Surrogate-model predictions for known or invented materials:

crystal	space group	system	theory	remark	result
Eu₂SiS₄	#11	(1 0 0) surface plane	ML-RPBE	-	adsorption energy of H by RPBE 0.8 eV
Al₀.₁₈₇₅Ga₀.₈₁₂₅As₀.₄₃₇₅P₀.₅₆₂₅/gallium phosphide interface, pseudomorphic on AlAs₀.₀₆₂₅P₀.₉₃₇₅(001)	-	-	ML-HSE06+SOC	this method failed a lab check	hole barrier from the first layer into the second 0.2 eV
CsMgBr₃	#194	-	ML-r²SCAN+rVV10	-	predicted band gap 4.9 eV
La₂Cu₃Zn₂	#63	-	ML-DFT-r2SCAN	-	energy of formation -0.2 eV per atom
Sr3CN3	P63/m	-	ML-DFT-r2SCAN	-	bulk modulus 55 GPa
CaPuBr6	P-31m	-	ML-r²SCAN+rVV10	-	mean electron mass 17 electron masses
Pt₂PbSn	#187	(0001) surface plane	ML-DFT-r2SCAN	-	work function 4.2 eV
Cu₂MgGeTe₄	#121	Ga_Ge defect, at the defect's most favorable μ limit	ML-r²SCAN+rVV10 with HSE06 band edges	further charges may be stable	formation energy with Fermi level in mid gap 0.1 eV
Dy₂HfO₅	#15	-	ML-PBEsol+U	-	electronic permittivity 4.3
Zr	P6/mmm	dilute Au solute	ML-DFT-r2SCAN	-	heat of solution from its element -0.8 eV
NbAl on amorphous ZrO2	-	-	ML-DFT-r2SCAN	a learned potential made the glass	unrelaxed work of separation 2.3 J/m²
Ag₆Os₂SeO₉	#14	-	ML-HSE06, on the structure from r²SCAN+rVV10	-	electronic permittivity in HSE06 6.5